Formula	Space group	Case	Theory	Remark	Result
ordered CaTe0.75Se0.25	#13	-	ML-r²SCAN and r²SCAN+rVV10	-	ε(0) 12
amorphous germanium-silicon-antimony-sulfur (11 at.% Ge, 7 at.% Si, 18 at.% Sb and 64 at.% S)	-	-	ML-r²SCAN+rVV10	a learned potential made the glass	energy of formation -0.3 eV atom⁻¹
MgAgGa2 intermetallic	#139	-	ML-DFT (r2SCAN)	-	estimated band gap E_g 0.0 eV
YIr2/AlP(001)	-	-	ML-DFT (r2SCAN)	-	interfacial energy 0.5 J m⁻²
LaAg4Ga2 intermetallic	#65	(010)-oriented surface	ML-DFT (PBEsol)	-	workfunction 3.9 eV
amorphous silicon-antimony-tellurium-sulfur (5 at.% Si, 9 at.% Sb, 45 at.% Te and 41 at.% S)	-	-	ML-r²SCAN+rVV10	a learned potential made the glass	tensile modulus 18 GPa
NdOsSi2	P21/m	-	ML-DFT (r2SCAN)	-	bulk resistivity at room temperature 37 μΩ cm
tin platinum sulfide (SnPtS4)	#82	(001)-oriented surface	ML-r²SCAN+rVV10	-	surface energy per unit area 0.3 J m⁻²
potassium cadmium germanide (K2CdGe)	#194	(0001)-oriented surface	ML-r²SCAN+rVV10	-	workfunction 1.5 eV
In	#139	isolated Ru solute atom	ML-DFT (r2SCAN)	-	dissolution energy from the elemental solute 1.3 eV
OsTi in contact with a-Al2O3	-	-	ML-DFT (r2SCAN)	a learned potential made the glass	unrelaxed work of separation 3.0 J m⁻²
magnesium molybdenum oxide (MgMoO4)	#62	-	ML-r²SCAN+U	-	optical permittivity ε_opt 3.2
rubidium iron sulfide (RbFe2S3)	#63	S vacancy hopping, ion charge: -2, path: the easiest	ML-HSE06 on a learned potential's paths	-	migration barrier 0.9 eV
Ga2H31C32SBrO4	P-1	-	ML-r²SCAN+rVV10	-	effective mass of holes 12 m0
Nd3SbO7	#20	carriers: both	ML-HSE06 with spin-orbit coupling where it matters, averaged at 300 K, over all directions	-	average hole effective mass (HSE06) 1.9 m0
amorphous phosphorus-tellurium (64 at.% P and 36 at.% Te)	-	-	ML-r²SCAN with HSE06's shift	a learned potential made the glass; this method failed a lab check	estimated band gap energy by the Tauc method 0.6 eV
technetium bromide (TcBr3)	#166	-	ML-r²SCAN and r²SCAN+rVV10	-	optical permittivity ε_opt 6.1
NaAlTe2	I4/mcm	(110) surface, from the bulk band edges	ML-hybrid DFT (HSE06)	-	E_vac − E_VBM 4.3 eV
ZrCoNiGaAl4	#107	-	ML-DFT (r2SCAN)	-	formation enthalpy -0.6 eV atom⁻¹
Li2SiP2	#164	-	ML-hybrid DFT (HSE06)	-	formation enthalpy -0.5 eV atom⁻¹
plutonium vanadium oxide (PuVO3)	#148	-	ML-DFT (r2SCAN)	-	ε(0) 20
amorphous Ga62S38	-	-	ML-hybrid DFT (HSE06)	a learned potential made the glass	estimated bandgap without tail states 2.2 eV
Zr3SiO8	#121	substitutional vanadium impurity at the Si site, growth conditions giving the lowest defect formation energy	ML-r²SCAN with HSE06 band edges	further charges may be stable	formation energy (E_F = E_g/2) -0.1 eV
Zn3PoO6	#146	-	ML-hybrid DFT (HSE06)	-	estimated band gap E_g 1.7 eV
IrPS	#198	substitutional F impurity at the S site	ML-hybrid DFT (HSE06)	further charges may be stable	E(0/+1) - E_VBM 2.0 eV
I41/amd TaBO4(100) on top of Pnma GdScO3(001)	-	-	ML-r²SCAN+rVV10 with HSE06 band edges	4f levels left out	valence band lineup (TaBO4 measured from GdScO3) -0.2 eV
NbRh3Al2 intermetallic	#123	-	ML-PBEsol + spin-orbit coupling	-	bulk resistivity at room temperature 10 μΩ cm
Ca2Cr2ZnTi3O12	#8	-	ML-DFT (r2SCAN)	-	optical permittivity ε_opt 5.2
iron aluminum molybdenum oxide (Fe2AlMoO6)	#146	evaluated at temperature T = 300 K	ML-r²SCAN+U	-	lattice thermal conductivity without isotope scattering 11 W/mK
Sc2CoAl4Ge2	I4/mmm	-	ML-DFT (PBEsol)	-	B_0 102 GPa
NaNbN2	R-3m	-	ML-r²SCANh	without LO-TO splitting	ω_max(Γ) 693 cm-1
In0.4375Ga0.5625As0.375Sb0.625/Al0.6875Ga0.3125As0.25Sb0.75 on Al0.875Ga0.125Sb(110)	-	-	ML-HSE06 + spin-orbit coupling	this method failed a lab check	valence band lineup (In0.4375Ga0.5625As0.375Sb0.625 measured from Al0.6875Ga0.3125As0.25Sb0.75) 0.2 eV